Machine-learning estimates, not calculations

MnTiO<sub>3</sub> (01-12) covered by Cu<sub>3</sub>Ge (001); ML-estimated r2SCAN+rVV10 (remark: this method failed a lab check: work of separation); ideal work of separation (W<sub>sep</sub>) 1.05 J m⁻²
film of Ca (111) on NiGe (111); ML-estimated r2SCAN+rVV10 (remark: this method has passed no lab check, and failed one on pairs that react); separation work 2.26 J m⁻²